{"formula": "Cu₂MgSiS₄(010)/SrBi₂O₄(100)", "xc": "ML-r2SCAN+rVV10 with HSE06 band edges", "valence band discontinuity ΔEv (positive if higher in the film) [eV]": 0.61}
{"formula": "ZnCdSe₂ (zinc cadmium selenide)", "sg": "#122", "xc": "ML-r2SCAN+rVV10", "modulus of rigidity (G) [GPa]": 20.7}
{"formula": "GeSb₄O₇(0001) surface", "sg": "#164", "xc": "ML-r2SCAN+rVV10", "surface formation energy [J/m²]": 0.13}
{"formula": "MoZr15O6N18", "sg": "R3", "case": "neutral N vacancy, N-rich", "xc": "ML-DFT (r2SCAN)", "defect formation enthalpy ΔHf [eV]": 1.55}
{"formula": "Os₄PtAs (osmium platinum arsenide)", "sg": "#62", "case": "(001) surface plane", "xc": "ML-DFT (r2SCAN)", "vacuum work function [eV]": 4.79}
{"formula": "Fm-3m Al(110) on Pm-3m KMgH3(110)", "xc": "ML-r2SCAN+rVV10", "remark": "this method failed a lab check", "work of separation [J/m²]": 0.98}
{"formula": "Al₀.₅₆₂₅Ga₀.₄₃₇₅As₀.₇₅P₀.₂₅/In₀.₅Ga₀.₅As₀.₁₈₇₅P₀.₈₁₂₅ heterojunction, pseudomorphic on AlAs₀.₇₅P₀.₂₅(001)", "xc": "ML-HSE06 + spin-orbit coupling", "remark": "this method failed a lab check", "valence band discontinuity ΔEv (positive if higher in the first layer) [eV]": -0.11}
{"formula": "InSb(110)/CaO₂(001)", "xc": "ML-r2SCAN+rVV10 with HSE06 band edges", "valence band discontinuity ΔEv (positive if higher in the film) [eV]": 1.88}
{"formula": "Sr₄NbRuO₉ (strontium niobium ruthenium oxide)", "sg": "#20", "case": "(130) surface plane", "xc": "ML-DFT (r2SCAN)", "surface formation energy [J/m²]": 1.10}
{"formula": "CsRaEuWO6", "sg": "F-43m", "xc": "ML-DFT (r2SCAN)", "estimated VBM–CBM gap [eV]": 0.36}
{"formula": "mercury sulfide", "sg": "#62", "xc": "ML-r2SCAN+rVV10", "εs": 17.5}
{"formula": "SiGe/a-Ti₀.₆Tb₀.₄O₁.₈ interface", "xc": "ML-r2SCAN with hybrid band edges", "remark": "a learned potential made the glass; this method failed a lab check; 4f levels left out", "ΔEc (insulator relative to the semiconductor) [eV]": 1.06}
{"formula": "Fe₂CoNi intermetallic", "sg": "#225", "xc": "ML-DFT (r2SCAN)", "formation energy [eV per atom]": -0.08}
{"formula": "RhF₃(011̄2) covered by hexagonal C(0001)", "xc": "ML-r2SCAN+rVV10", "remark": "this method failed a lab check", "work of separation [J/m²]": 0.44}
{"formula": "IrF₃(101̄4)/NaF(100)", "xc": "ML-r2SCAN+rVV10 with HSE06 band edges", "valence band discontinuity ΔEv (positive if higher in the film) [eV]": 3.38}
{"formula": "ThRe₂Y₁₀ intermetallic", "sg": "#63", "xc": "ML-DFT (r2SCAN)", "estimated VBM–CBM gap [eV]": 0.00}